Estimated by a model fitted to DFT

{"compound": "β-Ga2O3", "system": "C_O-Fe_Ga pair", "method": "ML-HSE06", "stabilization energy of the pair in C_O(+4) + Fe_Ga(0) → C_O–Fe_Ga(+4) [eV]": -0.02}
{"compound": "3C-SiC", "system": "complex of Sb at a site normally held by Si and a single Se atom replacing Si at nearest-neighbour separation", "method": "surrogate HSE06", "neutral binding energy [eV]": -0.04}
{"compound": "zinc-blende GaAs", "system": "complex of Ga replacing an As atom and a Mn_i interstitial", "method": "ML-estimated HSE06", "complex binding energy with E_F at the conduction band's bottom [eV]": 0.87}
{"compound": "rutile SnO2", "space_group": "P42/mnm", "system": "Li atom occupying a Sn site beside Al at a Sn site", "method": "ML-predicted HSE06", "binding energy (positive if they attract) (between neutral defects) [eV]": 1.32}
{"compound": "corundum (Al2O3)", "system": "Co interstitial and a single C atom replacing Al on neighbouring sites", "method": "ML-HSE06", "binding energy for E_F pinned at the valence band's top [eV]": -0.24}
{"compound": "diamond-cubic Ge", "space_group": "Fd-3m", "system": "Ca_Ge-H_i complex", "method": "ML-predicted HSE06", "binding energy evaluated at the conduction band's bottom [eV]": 0.62}
{"compound": "cubic Y2O3", "system": "complex of C in place of one O atom and an O_i interstitial", "method": "ML-predicted HSE06", "charge-neutral pair binding energy [eV]": 5.13}
{"compound": "monoclinic ZrO2", "system": "C_O-In_Zr pair", "method": "surrogate HSE06", "Fermi-level-dependent binding energy at the conduction band's bottom [eV]": -0.18}
{"compound": "tetragonal SrTiO3", "system": "1NN complex of Si occupying one Ti site with Cd substituting for Ti", "method": "ML-estimated HSE06", "binding energy associated with Cd_Ti(-2) + Si_Ti(0) → Cd_Ti–Si_Ti(-2) [eV]": 0.06}
{"compound": "C", "space_group": "Fd-3m", "system": "Pd_C substitution paired with Sn substituting for C", "method": "estimated HSE06", "pair binding energy at total charge -2 [eV]": 0.84}
{"compound": "wurtzite AlN", "space_group": "P63mc", "system": "Na in place of one Al atom paired with a vacancy on the Al site", "method": "ML-HSE06", "binding energy (positive if they attract) (Fermi level at mid-gap) [eV]": -0.69}
{"compound": "diamond cubic Si", "system": "Pd on Si's site next to Pd on Si's site", "method": "estimated HSE06", "binding energy with pair and constituents neutral [eV]": 1.27}
{"compound": "β-Si3N4", "system": "Hf on the Si sublattice paired with Ag at a site normally held by Si at nearest-neighbour distance", "method": "ML-estimated HSE06", "association energy for Ag_Si(+1) + Hf_Si(0) → Ag_Si–Hf_Si(+1) [eV]": 0.35}
{"compound": "α-quartz SiO2", "space_group": "P3221", "system": "interstitial K atom adjacent to Li at an interstitial site", "method": "ML-HSE06", "binding energy (positive if they attract) (between neutral defects) [eV]": 3.83}
{"compound": "rhombohedral perovskite LaAlO3", "system": "Mg substituting for Al and one Sn atom in place of a host La atom on neighbouring sites", "method": "ML-HSE06", "association energy for Mg_Al(+1) + Sn_La(+1) → Mg_Al–Sn_La(+2) [eV]": 0.48}
{"compound": "wurtzite GaN", "space_group": "P63mc", "system": "Fe at a site normally held by Ga immediately neighbouring a single Co interstitial", "method": "ML-HSE06", "binding energy of the complex formed via Fe_Ga(0) + Co_i(+1) → Fe_Ga–Co_i(+1) [eV]": 0.48}